Calculated results with some random noise added

zinc-blende GaP, Hf_Ga–V_Ga complex [-2] by approximate r2SCAN → migration enthalpy (in all three dimensions) 2.31 eV
β-Ga2O3, H_i-O_i pair by approximate HSE06 → equilibrium binding energy at the conduction band's bottom 2.1 eV
BN (F-43m), substitutional Mg on the B site adjacent to one S atom in place of a host N atom by approximate HSE06 → binding energy (positive if they attract) (Mg_B(-1) + S_N(+1) → Mg_B–S_N(0)) 0.22 eV
zinc-blende GaAs (F-43m), Be on Ga's site next to a vacancy of Ga by approximate HSE06 (remark: Be_Ga–v_Ga can rearrange into a lower defect) → energy of the -2/-3 transition above the valence band top 0.88 eV
Hf0.5Zr0.5O2 in hafnia's polar orthorhombic form, with Hf and Zr in alternate (001) planes, Ti substituting for Hf beside N substituting for O by approximate HSE06 → depth of the +3/+1 level below the CBM 2.84 eV
Y3Al5O12, diffusing Ar interstitials with charge 0, garnet by approximate HSE06 (remark: In r2SCAN a form with the displaced host atom further from the guest, or the host further rearranged, lies up to 0.5 eV below the lowest compact form) → rate-limiting migration barrier (in all three dimensions) 0.21 eV
monoclinic HfO2, Sr on Hf's site next to interstitial Li by approximate HSE06 (remark: the host may rearrange around Sr_Hf–Li_i(+1); the host may rearrange around Sr_Hf(0)) → stabilization energy of the pair in Sr_Hf(0) + Li_i(+1) → Sr_Hf–Li_i(+1) 0.45 eV
diamond, empty C lattice site directly beside one Al atom in place of a host C atom by approximate HSE06 → binding energy of the pair in charge state -2 5.72 eV
α-Al2O3, complex of lanthanum at an aluminum site and substitutional titanium on the aluminum sublattice by approximate HSE06 → energy of the -1/-2 transition above the valence band top 7.94 eV
wurtzite ZnO (P63mc), N_O-Si_Zn complex by approximate HSE06 → binding energy in the neutral charge state 3.01 eV
tetragonal SrTiO3 (I4/mcm), La_Sr-Nb_Ti pair by approximate HSE06 (remark: sensitive to the host's soft mode; the perfect host can distort, which the reference lacks) → complex binding energy for total charge +2 -0.34 eV
TiSi2 (Fddd), Pt migration by the vacancy mechanism, C54, on Ti's site, paired with a vacancy of Ti by approximate r2SCAN → rate-limiting migration barrier (along [0 1 1]) 3.74 eV
beta-Si3N4 (P63/m), substitutional B on the Si site immediately neighbouring the B_Si substitutional defect by approximate HSE06 → ε(-1/-2) above the valence band maximum 1.45 eV
Au (Fm-3m), vacancy-mediated Nb diffusion, fcc, on Au's site, paired with a vacancy of Au by approximate r2SCAN → migration enthalpy (in all three dimensions) 1.27 eV
4H-SiC, F at a site normally held by C and the Si_C substitutional defect side by side by approximate HSE06 → thermodynamic charge transition level (+3/+1) from the valence band 0.73 eV
ZrSiO4 (I41/amd), substitutional La on the Zr site next to Al on the Si sublattice by approximate HSE06 → fixed-charge binding energy (q = -1) 0.26 eV
bixbyite In2O3, complex of substitutional germanium on the indium sublattice and zirconium in place of one indium atom by approximate HSE06 → fixed-charge binding energy for Ge_In(+1) + Zr_In(+1) → Ge_In–Zr_In(+2) -0.22 eV
wurtzite AlN, oxygen replacing a nitrogen atom paired with the nitrogen vacancy by approximate HSE06 → +1/0 transition level relative to the CBM (downward) 1.74 eV
hexagonal La2O3 (P-3m1), substitutional N on the O site with a vacancy left by a missing La atom as its nearest neighbour by approximate HSE06 → location of ε(-3/-4) above the valence band edge 3.3 eV
MgO (Fm-3m), N on the O sublattice as a nearest neighbour of Na at a site normally held by Mg by approximate HSE06 (remark: N_O–Na_Mg(+4) may not be converged; N_O(+4) may not be converged) → complex binding energy for total charge +4 2.39 eV
diamond cubic Si (Fd-3m), As on Si's site next to interstitial F by approximate HSE06 → Fermi-level-dependent binding energy at the valence band's top 0.18 eV
α-quartz SiO2, interstitial K beside a C atom occupying an O site by approximate HSE06 (remark: C_O–K_i(+2) may not be converged) → ε(+2/+1) − E_V 2.25 eV
wurtzite GaN (P63mc), 1NN complex of Mg on the Ga sublattice with the F interstitial by approximate HSE06 (remark: Mg_Ga–F_i can rearrange into a lower defect; F_i can rearrange into a lower defect) → complex binding energy with E_F at mid-gap -0.14 eV
InP (F-43m), interstitial Na with charge +1, zinc-blende by approximate r2SCAN → rate-limiting migration barrier (in all three dimensions) 1.07 eV
AlAs, diffusing Ti interstitials, q = +1, zinc-blende, unpaired electrons: 3 by approximate HSE06 → migration barrier (in all three dimensions) 1.84 eV
bixbyite Sc2O3, fluorine in place of one oxygen atom next to magnesium substituting for scandium by approximate HSE06 (remark: a level of F_O–Mg_Sc(-2) may be missing) → E(0/-2) − E_VBM 5.09 eV
InGaZnO4 (P2/m), complex of substitutional Zn on the Ga sublattice and the In vacancy, an ordered alloy by approximate HSE06 (remark: Zn_Ga–v_In(+1) can rearrange into a lower defect; the host may rearrange around Zn_Ga–v_In(+1); a lower state of Zn_Ga–v_In(+1) may be missing; Zn_Ga–v_In can rearrange into a lower defect; the host may rearrange around v_In(0)) → complex binding energy, Zn_Ga(+1) + v_In(0) → Zn_Ga–v_In(+1) 1.04 eV
cuprite (Cu2O), Zn at a Cu site beside a Na_Cu substitution by approximate HSE06 → binding energy with the Fermi level at mid-gap -0.45 eV
YF3 (Pnma), interstitial Pd atoms, q = +2, orthorhombic, unpaired electrons: 2 by approximate r2SCAN (remark: If the spin changes on the way, to 0 unpaired electrons, the barrier in HSE06 could be as low as 1.63 eV) → energy barrier for diffusion (excluding formation) (along [0 1 0]) 1.97 eV
YOF (R-3m), Ta migration by the interstitial mechanism, rhombohedral, charge +2, unpaired electrons: 1 by approximate HSE06 (remark: In r2SCAN the search met a form with two or more host atoms on other elements' sites, 2.2 eV under the path's top) → kinetic barrier to long-range diffusion (within the (0 0 1) plane) 4.23 eV
m-ZrO2, Y on the Zr sublattice immediately neighbouring interstitial H by approximate HSE06 → binding energy (positive if they attract) (Y_Zr(-1) + H_i(-1) → Y_Zr–H_i(-2)) 0.25 eV
α-Ge, Al_Ge substitutional defect paired with B substituting for Ge at nearest-neighbour distance by approximate HSE06 → binding energy, neutral complex from neutral partners -0.4 eV